Estimated by a model fitted to DFT

We ran ML-estimated r2SCAN+rVV10 on hexagonal Ta₃AlC₂(0001) grown on antifluorite beryllium carbide (111) (remark: this method failed a lab check: work of separation) and found that its ideal work of separation is 4.55 J/m².
We ran ML-estimated r2SCAN+rVV10 on CuPd(110) on LaOCl(001) (matlockite structure) (remark: this method failed a lab check: a work of adhesion's change between two substrates) and found that its ideal work of separation is 0.65 J/m².
When hexagonal technetium(0001) grown on hexagonal tantalum disilicide (0001) is calculated with ML-estimated r2SCAN+rVV10, the ideal work of separation is 5.54 J/m².
We ran ML-estimated r2SCAN+rVV10 on orthorhombic CaNb₂O₄(100) grown on P-AuBr(001) and found that its ideal work of separation is 0.82 J/m².